Surrogate-model predictions for materials that may not exist (not calculations).

ML-r2SCAN+rVV10 with HSE06 band edges gives cubic SnF3(111) on tetragonal InPS4(100) a valence offset (film less substrate) of -0.29 eV.